Task: estimate the ML-DFT (r2SCAN) result for orthorhombic ThNbN3 in Pmn2_1.
Answer: bulk modulus K 194 GPa

Q: What does ML-DFT (r2SCAN) give for monoclinic RbNaSb2O6 in P2_1?
A: The bulk modulus K is 74 GPa.